Properties predicted by machine learning for known or invented materials (not simulated directly):

| compound | functional | remark | estimated band gap energy by the Tauc method [eV] |
|---|---|---|---|
| Se-Ge-Ga glass (28 at.% Ge and 27 at.% Ga, balance Se) | ML-r²SCAN with HSE06's shift | a learned potential made the glass; this method failed a lab check | 1.0 |